# Values estimated by a neural network for materials that may not exist

ML-r2SCAN+rVV10 run on Sn(100) contact to 1L BiOI finished: unrelaxed work of separation = 0.30 J/m²
ML-r2SCAN+rVV10 run on monolayer ZrSe2 on Ni(100) finished: unrelaxed work of separation = 1.55 J/m²
ML-r2SCAN+rVV10 run on monolayer MoSSe (S side down) on AuAl2(111) finished: unrelaxed work of separation = 0.76 J/m²
ML-r2SCAN+rVV10 run on In(101) contact to 1L PtSe2 finished: unrelaxed work of separation = 0.56 J/m²